# Approximate values from a learned model for real and hypothetical materials

[ML-DFT-r2SCAN] Sc₂PdGe₃ (space group Cm, #8): electron-phonon resistivity at 300 K = 58 μΩ-cm
[ML-DFT-r2SCAN] Hf₂Nb₇Zn₈Mo (space group P3̄1m, #162): electron-phonon resistivity at 300 K = 72 μΩ-cm
[ML-DFT-r2SCAN] ZrCo₆Zn₆ (space group Immm, #71): electron-phonon resistivity at 300 K = 29.0 μΩ-cm
[ML-DFT-r2SCAN] YZn (space group Cmcm, #63): electron-phonon resistivity at 300 K = 56 μΩ-cm
[ML-DFT-r2SCAN] Ag₂KRh (space group P4/mmm, #123): electron-phonon resistivity at 300 K = 14.8 μΩ-cm
[ML-DFT-PBEsol] FeRh₃ (space group Pm3̄m, #221): electron-phonon resistivity at 300 K = 15.5 μΩ-cm
[ML-DFT-r2SCAN] Ca2RhSb4 (space group P-4m2): electron-phonon resistivity at 300 K = 53 μΩ-cm
[ML-DFT-r2SCAN] Mn₄GaC₂P (space group P6̄m2, #187): electron-phonon resistivity at 300 K = 52 μΩ-cm
[ML-DFT-r2SCAN] Ta₆CoAl₂ (space group P6̄2m, #189): electron-phonon resistivity at 300 K = 43.2 μΩ-cm
[ML-DFT-r2SCAN] AgTe₂S₄ (space group C2/m, #12): electron-phonon resistivity at 300 K = 110 μΩ-cm
[ML-DFT-r2SCAN] LaCu₅ (space group Cmcm, #63): electron-phonon resistivity at 300 K = 29.6 μΩ-cm
[ML-DFT-r2SCAN] SrBi₅ (space group P6/mmm, #191): electron-phonon resistivity at 300 K = 84 μΩ-cm
[ML-DFT-r2SCAN] Zr3VBeB7 (space group P3m1): electron-phonon resistivity at 300 K = 10.2 μΩ-cm
[ML-DFT-r2SCAN] BaCa₄IrPd₁₀ (space group C2/m, #12): electron-phonon resistivity at 300 K = 36.3 μΩ-cm
[ML-DFT-r2SCAN] ErZn₂Si₂ (space group I4/mmm, #139): electron-phonon resistivity at 300 K = 18.3 μΩ-cm
[ML-DFT-r2SCAN] Ti₄Ga₃Si₃N₈ (space group Pm3̄m, #221): electron-phonon resistivity at 300 K = 35.5 μΩ-cm
[ML-DFT-PBEsol] In₃P₂Te (space group P6₃/mmc, #194): electron-phonon resistivity at 300 K = 24.4 μΩ-cm
[ML-DFT-r2SCAN] Ag₃Ni₆Al₂ (space group I422, #97): electron-phonon resistivity at 300 K = 10.1 μΩ-cm
[ML-DFT-r2SCAN] NiTe₂ (space group Pa3̄, #205): electron-phonon resistivity at 300 K = 53 μΩ-cm
[ML-DFT-r2SCAN] Ho2Al (space group Pnma): electron-phonon resistivity at 300 K = 92 μΩ-cm
[ML-DFT-r2SCAN] Zn₂Co₅Ni₅As₂ (space group Pmmm, #47): electron-phonon resistivity at 300 K = 20.5 μΩ-cm
[ML-DFT-r2SCAN] Li₄Sc₅Ga₄Ag₂Ir (space group P3, #143): electron-phonon resistivity at 300 K = 79 μΩ-cm
[ML-DFT-r2SCAN] ordered NbAl₀.₅In₀.₅ (space group P6₃/mmc, #194): electron-phonon resistivity at 300 K = 31.6 μΩ-cm
[ML-DFT-r2SCAN] Y₃ZrBe₄Ag₈Ge₅ (space group Pm, #6): electron-phonon resistivity at 300 K = 32.7 μΩ-cm